Machine-learning estimates, not calculations

| crystal | case | method | result |
|---|---|---|---|
| α-Al2O3 | Cd_Al-Sn_Al pair | surrogate HSE06 | binding energy for E_F pinned at mid-gap 0.59 eV |
| polar orthorhombic HfO2 | single As atom replacing O in the first coordination shell of Cu on the Hf sublattice | ML-estimated HSE06 | binding energy for As_O(-1) + Cu_Hf(-2) → As_O–Cu_Hf(-3) 1.06 eV |